Calculated results with some random noise added

Within approximate HSE06, a defect pair of lanthanum at the zirconium position and tantalum at the zirconium position in monoclinic ZrO2 is found to have a binding energy (positive if they attract) (La_Zr(-1) + Ta_Zr(0) → La_Zr–Ta_Zr(-1)) of -0.27 eV. A defect pair of niobium at the hafnium position and yttrium at the hafnium position in monoclinic HfO2 (P21/c, monoclinic) was studied in approximate HSE06, where its binding energy (positive if they attract) (Nb_Hf(+1) + Y_Hf(0) → Nb_Hf–Y_Hf(+1)) equals 0.36 eV. Within approximate HSE06, C on N's site next to interstitial F in wurtzite GaN (P63mc) (remark: C_N–F_i can rearrange into a lower defect; F_i can rearrange into a lower defect) is found to have a binding energy (positive if they attract) (C_N(-1) + F_i(-1) → C_N–F_i(-2)) of -0.14 eV. A defect pair of magnesium at the aluminum position and a vacancy on the oxygen sublattice in θ-Al2O3 was studied in approximate HSE06, where its binding energy (positive if they attract) (Mg_Al(-1) + v_O(+2) → Mg_Al–v_O(+1)) equals 0.86 eV. Within approximate HSE06, a defect pair of germanium at the indium position and tin at the indium position in cubic In2O3 is found to have a binding energy (positive if they attract) (Fermi level at the conduction band's bottom) of -0.5 eV. B on Al's site next to O on N's site in wurtzite AlN (P63mc) was studied in approximate HSE06, where its binding energy (positive if they attract) (B_Al(0) + O_N(0) → B_Al–O_N(0)) equals 1.57 eV. A defect pair of a vacancy on the oxygen sublattice and an interstitial hydrogen atom in ZrHfO4 (Pc, monoclinic) (ordered alloy structure) was studied in approximate HSE06 (remark: the atom fills the vacancy), where its binding energy (positive if they attract) (v_O(0) + H_i(+1) → v_O–H_i(+1)) equals 2.44 eV. Within approximate HSE06, a defect pair of beryllium at the gallium position and magnesium at the gallium position in β-Ga2O3 is found to have a binding energy (positive if they attract) (Be_Ga(0) + Mg_Ga(0) → Be_Ga–Mg_Ga(0)) of 0.78 eV. Within approximate HSE06, a defect pair of aluminum at the silicon position and carbon at the silicon position in alpha-quartz SiO2 (P3221, trigonal) is found to have a binding energy (positive if they attract) (Al_Si(0) + C_Si(+1) → Al_Si–C_Si(+1)) of 1.17 eV. A defect pair of boron at the silicon position and carbon at the silicon position in β-Si3N4 (P63/m, hexagonal) was studied in approximate HSE06 (remark: some electrons of B_Si–C_Si(-4) may be the host's own; B_Si–C_Si(-4) may not be converged; C_Si(-4) can rearrange into a lower defect; some electrons of C_Si(-4) may be the host's own; C_Si(-4) may not be converged), where its binding energy (positive if they attract) (Fermi level at the conduction band's bottom) equals -0.85 eV. A defect pair of sulfur at the oxygen position and an interstitial hydrogen atom in wurtzite ZnO was studied in approximate HSE06, where its binding energy (positive if they attract) (S_O(0) + H_i(+1) → S_O–H_i(+1)) equals 0.07 eV. Within approximate HSE06, Mg on Ga's site next to interstitial H in zinc-blende GaAs (F-43m) is found to have a binding energy (positive if they attract) (Mg_Ga(-1) + H_i(+1) → Mg_Ga–H_i(0)) of 0.9 eV. Au on Si's site next to interstitial Mn in diamond cubic Si (Fd-3m) was studied in approximate HSE06, where its binding energy (positive if they attract) (between neutral defects) equals 1.75 eV. A vacancy of Ge next to a vacancy of O in α-quartz GeO2 (P3121) was studied in approximate HSE06 (remark: the host may rearrange around v_Ge–v_O(-4); v_Ge–v_O(-4) may not be converged; v_Ge–v_O can rearrange into a lower defect; v_Ge(-4) may not be converged; v_Ge can rearrange into a lower defect), where its binding energy (positive if they attract) (v_Ge(-4) + v_O(0) → v_Ge–v_O(-4)) equals 1.44 eV. A defect pair of aluminum at the titanium position and sodium at the strontium position in tetragonal TiSrO3 (I4/mcm, tetragonal) was studied in approximate HSE06 (remark: sensitive to the host's soft mode; the perfect host can distort, which the reference lacks), where its binding energy (positive if they attract) (Al_Ti(-1) + Na_Sr(-1) → Al_Ti–Na_Sr(-2)) equals 0.04 eV. Within approximate HSE06, In on Ge's site next to interstitial Li in diamond-cubic Ge (Fd-3m) is found to have a binding energy (positive if they attract) (In_Ge(-1) + Li_i(+1) → In_Ge–Li_i(0)) of 0.17 eV. A defect pair of vanadium at the silicon position and a vacancy on the carbon sublattice in 4H-SiC (P63mc, hexagonal) was studied in approximate HSE06, where its binding energy (positive if they attract) (Fermi level at mid-gap) equals 1.87 eV. Within approximate HSE06, a defect pair of a gallium antisite on the antimony site and an interstitial hydrogen atom in zinc-blende GaSb (remark: Ga_Sb(0) may not be converged) is found to have a binding energy (positive if they attract) (between neutral defects) of 2.62 eV. Within approximate HSE06, a defect pair of beryllium at the boron position and oxygen at the nitrogen position in c-BN is found to have a binding energy (positive if they attract) (Be_B(-1) + O_N(+1) → Be_B–O_N(0)) of 1.36 eV. Within approximate HSE06, N on Te's site next to interstitial H in ZnTe (F-43m) is found to have a binding energy (positive if they attract) (N_Te(-1) + H_i(+1) → N_Te–H_i(0)) of 2.22 eV. Within approximate HSE06, O on S's site next to Se on S's site in 2H-MoS2 (P63/mmc) is found to have a binding energy (positive if they attract) (between neutral defects) of 0.57 eV. A defect pair of a vacancy on the tungsten sublattice and an interstitial hydrogen atom in 2H-WS2 (P63/mmc, hexagonal) was studied in approximate HSE06, where its binding energy (positive if they attract) (v_W(-1) + H_i(+1) → v_W–H_i(0)) equals 1.71 eV. A defect pair of fluorine at the oxygen position and strontium at the lanthanum position in hexagonal La2O3 was studied in approximate HSE06, where its binding energy (positive if they attract) (F_O(-1) + Sr_La(-1) → F_O–Sr_La(-2)) equals 0.1 eV. Within approximate HSE06, a defect pair of gallium at the cadmium position and indium at the cadmium position in zinc-blende CdTe is found to have a binding energy (positive if they attract) (Fermi level at the conduction band's bottom) of 0.03 eV.